We used a machine-learned model to estimate what the named method would give for every value below; these are not calculations or measurements. Some random noise has been added.

For Li on Ti's site next to interstitial Pd in anatase TiO2 (I41/amd), the ML-predicted HSE06 association energy (neutral pair from neutral constituents, energy released on pairing) is 4.2 eV.
Next is the complex formed by the nickel interstitial and the hydrogen interstitial in ceria (CeO2), where ML-predicted HSE06 puts the pairing energy (positive if bound) for neutral pair from neutral constituents at about 0.81 eV.
What does ML-predicted HSE06 give for the pairing energy (neutral defects, positive = bound) of a defect pair of aluminum at an interstitial site and fluorine at an interstitial site (Al(i)–F(i)) in 2H-WS2 (P63/mmc, No. 194)? 2.3 eV.
According to ML-predicted HSE06, the E_bind for neutral defects (positive = bound) for the zirconium interstitial neighboring the gold interstitial (Zr(i)–Au(i)) in zircon-type HfSiO4 equals about 3.5 eV.
ML-predicted HSE06 puts the binding energy (positive if they attract) (between neutral defects) for a Se substitutional on S next to a Cr substitutional on Mo in 2H-MoS2 (P6_3/mmc) at 0.2 eV.
Estimated binding energy (positive if they attract) (between neutral defects) for interstitial Ag next to interstitial Cr in InGaZnO4 (P2/m, an ordered alloy) (ML-predicted HSE06): 0.2 eV.
The ML-predicted HSE06 functional places the pairing energy (positive means attraction) for neutral pair from neutral constituents for the Hf-Pd pair (Hf_i–Pd_Hf) in monoclinic HfO2 at 9.44 eV.
As for an interstitial manganese atom complexed with a chlorine atom occupying an oxygen lattice site in ZrSiO4 (I4_1/amd), the binding energy (positive if they attract) (between neutral defects) with ML-predicted HSE06 comes out at -1.0 eV.
In ML-predicted HSE06, the pair binding energy for neutral defects (energy cost of separating the pair) associated with a Cr–N defect pair (Cr_Zn–Nᵢ) in InGaZnO₄ (P2/m, an ordered alloy) is about 3.2 eV.
System: the boron-calcium pair (B<sub>i</sub>–Ca<sub>Cd</sub>) in zinc-blende CdTe (No. 216); functional: ML-predicted HSE06; binding energy for neutral defects (> 0 is attractive): about 0.90 eV.
Here the pairing energy for neutral pair from neutral constituents (positive = bound) for the (Zr_i–Sr_Y) defect complex in cubic Y2O3 (Ia-3) is given by ML-predicted HSE06 as 5.51 eV.
ML-predicted HSE06 binding energy (> 0 is attractive) for neutral pair from neutral constituents for the Pt–vacancy complex ($\mathrm{Pt_{Mg}}$–$\mathrm{Va_{Mg}}$) in B1 MgO: 4.0 eV.
The ML-predicted HSE06 functional places the E_b for neutral pair from neutral constituents (positive means attraction) for the vacancy-fluorine pair (VIn–FAs) in CuAu-type InGaAs2 (long-range-ordered alloy) at 1.8 eV.
